Estimated by a model fitted to DFT

crystal, case, theory, binding energy (positive if they attract) (As_Si(+1) + Ga_Ge(-1) → As_Si–Ga_Ge(0)) [eV]
zinc-blende Si0.5Ge0.5, "Ga_Ge-As_Si pair, an ordered alloy", ML-DFT-HSE06, 0.62